Machine-learning estimates, not calculations

According to estimated r2SCAN+rVV10, P63/mmc Ti(0001) on a P6/mmm YB2(10-11) substrate has a work of separation of 3.6 J/m².